ML estimates (not first-principles results).

ML-r2SCAN+U predicts that NiZn4Mg12O18 (space group I4/m, no. 87) has a magnetisation of 0.009 T.